Estimates for ideal, clean interfaces

Pd(100)/NiSb₂(110) stack / ML-predicted r2SCAN+rVV10 / ideal work of separation: 3.57 J/m²
Au(001) on Si3N4(0001) (α-silicon nitride structure) / ML-predicted r2SCAN+rVV10 (remark: this method failed its lab check) / ideal work of separation: 1.03 J/m²
P6/mmm ZrB2(0001) on Fd-3m LaRu2(100) / ML-predicted r2SCAN+rVV10 / ideal work of separation: 4.98 J/m²
I4/mmm TiAl3(001) on P4/nmm SmSF(001) / ML-predicted r2SCAN+rVV10 (remark: this method failed a lab check: work of separation) / ideal work of separation: 2.05 J/m²
MgSiN₂(100)/Cu₃PSe₄(110) stack / ML-predicted r2SCAN+rVV10 / ideal work of separation: 0.87 J/m²
P-3m1 Li2CeP2(0001) on F-43m CdS(111)A / ML-predicted r2SCAN+rVV10 / ideal work of separation: 0.95 J/m²
HoTl(110)/Zr₂InN(101̄0) stack / ML-predicted r2SCAN+rVV10 / ideal work of separation: 1.64 J/m²
Cd(0001)/GdNbO₄(110) stack / ML-predicted r2SCAN+rVV10 (remark: this method failed a lab check: work of separation) / ideal work of separation: 0.4 J/m²
Ag(111)/YbHg(111) stack / ML-predicted r2SCAN+rVV10 / ideal work of separation: 1.89 J/m²
Cu₂CdSiSe₄(010)/Bi₂O₂Se(101) stack / ML-predicted r2SCAN+rVV10 / ideal work of separation: 0.39 J/m²
Pm-3m PrB6(111) on Immm Li2PdO2(001) / ML-predicted r2SCAN+rVV10 (remark: this method failed a lab check: work of separation) / ideal work of separation: 0.81 J/m²
Co(0001)–W₂B(101) (CuAl2 type) interface / ML-predicted r2SCAN+rVV10 (remark: this method has passed no lab check, and failed one on pairs that react) / ideal work of separation: 5.01 J/m²